Estimated by a model fitted to DFT

## P-31m Ta2N(0001) deposited on R-3c PrAlO3(0001)
ML-r2SCAN+rVV10 results
remark: this method failed a lab check: work of separation
work of separation: 2.24 J m-2

## P63/mmc Cd(10-11) deposited on P-4m2 InGaSb2(100) [zincblende (110)]
ML-r2SCAN+rVV10 results
remark: this method failed a lab check: work of separation
work of separation: 0.99 J m-2

## Pnma LaBO3(011) deposited on Pbcn MgNb2O6(100)
ML-r2SCAN+rVV10 results
work of separation: 2.43 J m-2

## I4/mmm Mn2Au(103) on Fm-3m ScN(100)
ML-r2SCAN+rVV10 results
remark: this method failed a lab check: work of separation
work of separation: 1.62 J m-2